According to ML-r2SCAN meta-GGA, O9 Rb2 Si4 (C2/m, #12) has a reflectance below the gap of 0.049.
According to ML-HSE06 hybrid DFT, BaAl2Te3 (P-3m1) has a reflectance below the gap of 0.21.
At the ML-HSE06 hybrid DFT level, As4 Co1 F8 O6 Zn3 (P-1, #2) shows a reflectance below the gap of 0.065.
At the ML-HSE06 hybrid DFT level, Ba3InAsP2 (Cmce) shows a reflectance below the gap of 0.23.
At the ML-HSE06 hybrid DFT level, SrCaFe(TaO4)2 (P-1) shows a reflectance below the gap of 0.12.
At the ML-HSE06 hybrid DFT level, K2CoV2O7 (P-421m) shows a reflectance below the gap of 0.07.
According to ML-HSE06 hybrid DFT, Ba1 Mg1 P2 (P-62m, #189) has a reflectance below the gap of 0.21.
According to ML-HSE06 hybrid DFT, Fr2 I6 Pt1 (Fm-3m, #225) has a reflectance below the gap of 0.14.
At the ML-r2SCAN meta-GGA level, Li2Cu2NiSn4O12 (C2/m) shows a reflectance below the gap of 0.12.
According to ML-HSE06 hybrid DFT, Ag6TaNbO8 (P-4m2) has a reflectance below the gap of 0.12.
At the ML-HSE06 hybrid DFT level, Al2 Li1 P1 Te2 (I-4m2, #119) shows a reflectance below the gap of 0.19.
According to ML-HSE06 hybrid DFT, C5H4O3N2S2 (P-1, #2) has a reflectance below the gap of 0.08.
According to ML-HSE06 hybrid DFT, alpha-HfNI has a reflectance below the gap of 0.16.
According to ML-r²SCAN and r²SCAN+rVV10, Br3 Rh1 (C2/m, #12) has a reflectance below the gap of 0.18.
At the ML-r2SCAN meta-GGA level, C2 Ca1 N2 Se2 (R3c, #161) shows a reflectance below the gap of 0.10.
According to ML-HSE06 hybrid DFT, O8 Si1 Sn1 Zn4 (P-6m2, #187) has a reflectance below the gap of 0.09.
According to ML-r²SCAN+U and HSE06, Cr1 In1 O6 Sb1 (P4_2nm, #102) has a reflectance below the gap of 0.15.
According to ML-r2SCAN meta-GGA, Tl2MoO4 (Cmcm) has a reflectance below the gap of 0.12.
According to ML-r2SCAN meta-GGA, F1 P1 Zn2 (Pna2_1, #33) has a reflectance below the gap of 0.16.
According to ML-HSE06 hybrid DFT, Sc2 Se8 Sn1 Zr2 (Pmm2, #25) has a reflectance below the gap of 0.25.
According to ML-HSE06 hybrid DFT, Ag7 Al8 Na1 O16 (P1, #1) has a reflectance below the gap of 0.09.
According to ML-HSE06 hybrid DFT, In1 Mn1 O6 Te1 (P4_2nm, #102) has a reflectance below the gap of 0.13.
According to ML-r2SCAN meta-GGA, Sr3Ga2As4 (C2/c) has a reflectance below the gap of 0.26.
According to ML-r2SCAN meta-GGA, F2 Na2 O8 Si1 U2 (I4_1/amd, #141) has a reflectance below the gap of 0.07.